Predictions of a model fitted to DFT for possibly hypothetical materials (not simulated directly):

Q: What does ML-DFT (r2SCAN) give for the Co4AlGe(31-2) surface (C2/m, monoclinic)?
A: The workfunction is 4.73 eV.

Task: estimate the ML-DFT (r2SCAN) result for the MgSnAsN(011) surface (I212121, orthorhombic) (from the bulk band edges).
Answer: valence band maximum below the vacuum level 4.73 eV

Q: What does ML-r2SCAN+rVV10 give for a-In-Sn-Zn-Ga-O (cation ratio In:Sn:Zn:Ga = 48:30:12:10) (remark: a learned potential made the glass)?
A: The E-modulus is 114 GPa.

Task: estimate the ML-DFT (r2SCAN) result for Er3CuAl3Si2 (Pmmm, orthorhombic).
Answer: ΔE_f -0.66 eV/atom

Task: estimate the ML-DFT (r2SCAN) result for the CaIr/amorphous Al2O3 interface, interfacial oxygen 7 nm⁻² (remark: a learned potential made the glass; this method failed a lab check).
Answer: effective work function (EWF) 3.62 eV

Task: estimate the ML-DFT (r2SCAN) result for TaTi4VCr2C8 (P2/m).
Answer: estimated band gap E_g 0.00 eV

Q: What does ML-DFT (r2SCAN) give for La4Y2Bi3B3O18 (P1, triclinic)?
A: The effective mass (holes) is 3.7 mₑ.

Task: estimate the ML-DFT (r2SCAN) result for the MoIr/amorphous SiO2 interface (remark: a learned potential made the glass).
Answer: work of adhesion W_ad for rigid separation 1.36 J/m²

Task: estimate the ML-r2SCAN+rVV10 result for Cs2CaHgCl6 (Fm-3m, cubic).
Answer: effective mass (holes) 1.73 mₑ

Task: estimate the ML-DFT (r2SCAN) result for Ce/Ru site exchange in CeNbRu2 (P4/mmm, tetragonal) (charge: 0).
Answer: swap energy ΔE_swap for two nearby atoms 2.27 eV

Task: estimate the ML-HSE06+SOC result for the interface of Ga0.25In0.75P with In0.1875Al0.1875Ga0.625As on GaAs(001) (remark: this method failed a lab check).
Answer: valence band offset ΔE_v (positive if lower in In0.1875Al0.1875Ga0.625As) -0.35 eV

Task: estimate the ML-r2SCAN+rVV10 result for Pnnm InS(010)/C2/c Ba2ZnO3(010) (remark: this method failed a lab check).
Answer: ideal work of separation 0.36 J/m²

Task: estimate the ML-DFT (r2SCAN) result for a neutral molybdenum-site vacancy (V_Mo) in MgMoO4 (P2/c, monoclinic) (Mo-rich chemical potentials).
Answer: formation energy E_f 13.46 eV

Q: What does ML-DFT (r2SCAN) give for the (01-12) surface of Nb15Al3Sn2 (R-3)?
A: The γ_surf is 2.13 J/m².

Task: estimate the ML-PBEsol+U result for SrGa2As2O7 (Pnma).
Answer: static ε_r 8.4

Q: What does ML-DFT (PBEsol) give for Mg3Ta2N4 (P63/mmc, hexagonal)?
A: The G-modulus is 156 GPa.

Q: What does ML-BEEF-vdW, on RPBE's structures give for the Er4RhTe3(121) surface (P2/c, monoclinic)?
A: The ΔE_OOH* (BEEF-vdW) is 1.83 eV.

Task: estimate the ML-DFT (r2SCAN) result for Zr3Nb3AlSn4C (Pm, monoclinic).
Answer: estimated band gap E_g 0.00 eV

Task: estimate the ML-r2SCAN+D3 result for amorphous Ge15Si24Ga15S46 (remark: a learned potential made the glass).
Answer: estimated energy gap excluding band tails 1.76 eV

Task: estimate the ML-PBE0 result for Ba3La8CoF32 (P1, triclinic).
Answer: estimated band gap E_g 6.47 eV

Task: estimate the ML-DFT (r2SCAN) result for amorphous cobalt-silicon-phosphorus (31 at.% Co, 54 at.% Si and 15 at.% P) (remark: a learned potential made the glass).
Answer: per-atom formation energy -0.10 eV/atom

Task: estimate the ML-r2SCAN+U result for a neutral barium-site vacancy (V_Ba) in BaMn4O8 (I4/m, tetragonal) (Ba-rich chemical potentials).
Answer: formation energy E_f 7.91 eV

Task: estimate the ML-DFT (r2SCAN) result for La2IrPt3Al4 (P-4m2).
Answer: bulk modulus 131 GPa

Task: estimate the ML-r2SCAN with HSE06's shift result for amorphous silicon-antimony-tellurium (19 at.% Si, 30 at.% Sb and 51 at.% Te) (remark: a learned potential made the glass; this method failed a lab check).
Answer: estimated Tauc optical gap 0.79 eV